## β-In0.25Al0.75GaO3/β-Al1.5In0.25Ga0.25O3 interface, (−201) orientation, at the in-plane lattice constant of β-Al1.5In0.5O3
an ML model of a dielectric-dependent hybrid+SOC results
remark: this method failed a lab check
CBM of β-Al1.5In0.25Ga0.25O3 relative to β-Al0.75In0.25GaO3: 0.48 eV

## LaScO3/LaLuO3 interface, (001) orientation, at the in-plane lattice constant of La0.5Bi0.5ScO3
an ML model of a dielectric-dependent hybrid+SOC results
remark: this method failed a lab check
CBM of LaLuO3 relative to LaScO3: 0.78 eV

## La0.5Bi0.5Al0.75Sc0.25O3/Y0.5Bi0.5Sc0.25Lu0.75O3 interface, (001) orientation, at the in-plane lattice constant of BaTiO3
an ML model of a dielectric-dependent hybrid+SOC results
remark: this method failed a lab check
CBM of Y0.5Bi0.5Sc0.25Lu0.75O3 relative to La0.5Bi0.5Al0.75Sc0.25O3: 0.84 eV

## β-Al0.5In0.25Ga1.25O3/β-Al1.25In0.25Lu0.5O3 interface, (010) orientation, at the in-plane lattice constant of β-AlIn0.25Ga0.75O3
an ML model of a dielectric-dependent hybrid+SOC results
remark: this method failed a lab check
CBM of β-Al1.25In0.25Lu0.5O3 relative to β-Al0.5In0.25Ga1.25O3: 1.03 eV

## Ag0.5K0.5NbO3/KNbO3 interface, (001) orientation, at the in-plane lattice constant of NaNbO3
an ML model of a dielectric-dependent hybrid+SOC results
remark: this method failed a lab check
CBM of KNbO3 relative to K0.5Ag0.5NbO3: -0.12 eV

## β-Al0.75Ga1.25O3/β-AlIn0.5Ga0.5O3 on β-AlIn0.25Ga0.75O3(001)
an ML model of a dielectric-dependent hybrid+SOC results
remark: this method failed a lab check
CBM of β-AlIn0.5Ga0.5O3 relative to β-Al0.75Ga1.25O3: -0.53 eV

## SrGe0.75Ti0.25O3/Y0.5La0.5LuO3 interface, (001) orientation, at the in-plane lattice constant of KTaO3
an ML model of a dielectric-dependent hybrid+SOC results
remark: this method failed a lab check
CBM of La0.5Y0.5LuO3 relative to SrTi0.25Ge0.75O3: 3.04 eV

## Pb0.5Sr0.5HfO3/BaTi0.75Sn0.25O3 interface, (001) orientation, at the in-plane lattice constant of PrScO3
an ML model of a dielectric-dependent hybrid+SOC results
remark: this method failed a lab check
CBM of BaSn0.25Ti0.75O3 relative to Sr0.5Pb0.5HfO3: -1.43 eV

## β-Ga1.25Al0.75O3/β-AlGa0.5In0.5O3 interface, (001) orientation, at the in-plane lattice constant of β-Al0.25Ga1.75O3
an ML model of a dielectric-dependent hybrid+SOC results
remark: this method failed a lab check
CBM of β-AlIn0.5Ga0.5O3 relative to β-Al0.75Ga1.25O3: -0.53 eV

## β-AlGa0.5In0.5O3/β-Al0.75In0.5Ga0.75O3 interface, (−201) orientation, at the in-plane lattice constant of β-Al0.75Ga1.25O3
an ML model of a dielectric-dependent hybrid+SOC results
remark: this method failed a lab check
CBM of β-Al0.75In0.5Ga0.75O3 relative to β-AlIn0.5Ga0.5O3: -0.09 eV

## LaScO3/SrSnO3 interface, (001) orientation, at the in-plane lattice constant of YInO3
an ML model of a dielectric-dependent hybrid+SOC results
remark: this method failed a lab check
CBM of SrSnO3 relative to LaScO3: -2.50 eV

## β-Al1.5In0.25Ga0.25O3/β-AlGa0.5In0.5O3 interface, (−201) orientation, at the in-plane lattice constant of β-Ga2O3
an ML model of a dielectric-dependent hybrid+SOC results
remark: this method failed a lab check
CBM of β-AlIn0.5Ga0.5O3 relative to β-Al1.5In0.25Ga0.25O3: -0.71 eV

## β-Ga2O3/β-Ga0.75Al1.25O3 interface, (001) orientation, at the in-plane lattice constant of β-Ga2O3
an ML model of a dielectric-dependent hybrid+SOC results
remark: this method failed a lab check
CBM of β-Al1.25Ga0.75O3 relative to β-Ga2O3: 1.09 eV

## β-Al0.25In0.25Ga1.5O3/β-AlGaO3 interface, (−201) orientation, at the in-plane lattice constant of β-Al1.5In0.25Ga0.25O3
an ML model of a dielectric-dependent hybrid+SOC results
remark: this method failed a lab check
CBM of β-AlGaO3 relative to β-Al0.25In0.25Ga1.5O3: 0.78 eV

## Sr0.5Pb0.5Ti0.25Ge0.75O3/PbSnO3 interface, (001) orientation, at the in-plane lattice constant of K0.5Ag0.5Nb0.75Sb0.25O3
an ML model of a dielectric-dependent hybrid+SOC results
remark: this method failed a lab check
CBM of PbSnO3 relative to Sr0.5Pb0.5Ti0.25Ge0.75O3: -0.15 eV

## PbHf0.25Sn0.75O3/LaScO3 on SrTiO3(001)
an ML model of a dielectric-dependent hybrid+SOC results
remark: this method failed a lab check
CBM of LaScO3 relative to PbHf0.25Sn0.75O3: 2.34 eV

## β-Al1.5In0.5O3/β-In0.5Ga1.5O3 on β-Al1.5In0.5O3(001)
an ML model of a dielectric-dependent hybrid+SOC results
remark: this method failed a lab check
CBM of β-In0.5Ga1.5O3 relative to β-Al1.5In0.5O3: -1.12 eV

## β-Ga0.75Al1.25O3/β-Ga2O3 interface, (−201) orientation, at the in-plane lattice constant of β-Al1.5Ga0.5O3
an ML model of a dielectric-dependent hybrid+SOC results
remark: this method failed a lab check
CBM of β-Ga2O3 relative to β-Al1.25Ga0.75O3: -1.15 eV

## Bi0.5Y0.5ScO3/BaZrO3 interface, (001) orientation, at the in-plane lattice constant of LaScO3
an ML model of a dielectric-dependent hybrid+SOC results
remark: this method failed a lab check
CBM of BaZrO3 relative to Y0.5Bi0.5ScO3: -0.07 eV

## Ba0.5Pb0.5Zr0.5Hf0.5O3/NaSbO3 interface, (001) orientation, at the in-plane lattice constant of KTaO3
an ML model of a dielectric-dependent hybrid+SOC results
remark: this method failed a lab check
CBM of NaSbO3 relative to Ba0.5Pb0.5Zr0.5Hf0.5O3: -2.31 eV

## β-Al1.5In0.25Ga0.25O3/β-Al0.5In0.25Ga1.25O3 interface, (001) orientation, at the in-plane lattice constant of β-Ga2O3
an ML model of a dielectric-dependent hybrid+SOC results
remark: this method failed a lab check
CBM of β-Al0.5In0.25Ga1.25O3 relative to β-Al1.5In0.25Ga0.25O3: -0.67 eV

## β-Al1.5In0.5O3/β-Al1.25Ga0.75O3 on β-Al0.5Ga1.5O3(001)
an ML model of a dielectric-dependent hybrid+SOC results
remark: this method failed a lab check
CBM of β-Al1.25Ga0.75O3 relative to β-Al1.5In0.5O3: 0.34 eV

## PbZr0.75Sn0.25O3/CaZr0.75Hf0.25O3 on Ba0.5Sr0.5TiO3(001)
an ML model of a dielectric-dependent hybrid+SOC results
remark: this method failed a lab check
CBM of CaZr0.75Hf0.25O3 relative to PbZr0.75Sn0.25O3: 2.04 eV

## PbTiO3/AgSb0.5Ta0.5O3 interface, (001) orientation, at the in-plane lattice constant of Ba0.5Pb0.5TiO3
an ML model of a dielectric-dependent hybrid+SOC results
remark: this method failed a lab check
CBM of AgTa0.5Sb0.5O3 relative to PbTiO3: 0.57 eV

## SrHfO3/Pb0.5Ba0.5HfO3 interface, (001) orientation, at the in-plane lattice constant of BiLuO3
an ML model of a dielectric-dependent hybrid+SOC results
remark: this method failed a lab check
CBM of Ba0.5Pb0.5HfO3 relative to SrHfO3: -1.27 eV

## β-Ga0.75Al1.25O3/β-Al0.5In0.25Ga1.25O3 interface, (−201) orientation, at the in-plane lattice constant of β-Al0.25Ga1.75O3
an ML model of a dielectric-dependent hybrid+SOC results
remark: this method failed a lab check
CBM of β-Al0.5In0.25Ga1.25O3 relative to β-Al1.25Ga0.75O3: -0.79 eV

## β-In0.25Al0.75GaO3/β-In0.5Al1.5O3 interface, (−201) orientation, at the in-plane lattice constant of β-Ga2O3
an ML model of a dielectric-dependent hybrid+SOC results
remark: this method failed a lab check
CBM of β-Al1.5In0.5O3 relative to β-Al0.75In0.25GaO3: 0.49 eV

## Ca0.5Pb0.5Zr0.25Ti0.75O3/Ba0.5Pb0.5Sn0.5Ti0.5O3 on LaGaO3(001)
an ML model of a dielectric-dependent hybrid+SOC results
remark: this method failed a lab check
CBM of Ba0.5Pb0.5Sn0.5Ti0.5O3 relative to Ca0.5Pb0.5Zr0.25Ti0.75O3: 0.77 eV

## β-Al1.25In0.25Ga0.5O3/β-Ga1.75Al0.25O3 interface, (010) orientation, at the in-plane lattice constant of β-Al0.5Ga1.5O3
an ML model of a dielectric-dependent hybrid+SOC results
remark: this method failed a lab check
CBM of β-Al0.25Ga1.75O3 relative to β-Al1.25In0.25Ga0.5O3: -0.49 eV

## β-AlGaO3/β-AlGa0.75In0.25O3 interface, (001) orientation, at the in-plane lattice constant of β-Al1.25Ga0.75O3
an ML model of a dielectric-dependent hybrid+SOC results
remark: this method failed a lab check
CBM of β-AlIn0.25Ga0.75O3 relative to β-AlGaO3: -0.49 eV

## Ba0.5Pb0.5Zr0.5Sn0.5O3/Pb0.5Ba0.5HfO3 interface, (001) orientation, at the in-plane lattice constant of KTaO3
an ML model of a dielectric-dependent hybrid+SOC results
remark: this method failed a lab check
CBM of Ba0.5Pb0.5HfO3 relative to Ba0.5Pb0.5Zr0.5Sn0.5O3: -0.18 eV

## β-Al1.25In0.5Ga0.25O3/β-AlGa0.5In0.5O3 interface, (001) orientation, at the in-plane lattice constant of β-Al0.5Ga1.5O3
an ML model of a dielectric-dependent hybrid+SOC results
remark: this method failed a lab check
CBM of β-AlIn0.5Ga0.5O3 relative to β-Al1.25In0.5Ga0.25O3: -0.32 eV